Approximate values from a learned model for materials that may not exist.

1. crystalline PbWN₂ in contact with a-HfO₂, with 4.5 interfacial O atoms per nm²: ML-r²SCAN (remark: a learned potential made the glass; this method failed a lab check) effective work function 4.78 eV